ML-r2SCAN+U predicts that Ba2Cd3F10 (space group C2/m) has a bulk elastic modulus of 75 GPa.
ML-r²SCAN gives the interface between crystalline NiRh and Al2O3 (remark: a learned potential made the glass) an ideal work of separation with unrelaxed surfaces of 1.30 J/m².
ML-HSE06 on a learned potential's paths gives Be vacancy diffusion in Be2TiO4 (space group P4_122) (ion charge: 2, path: the easiest) a migration barrier of 0.86 eV.
ML-r²SCAN gives NiRuGa2 (space group Fm-3m) an intraband plasma frequency of 5.13 eV.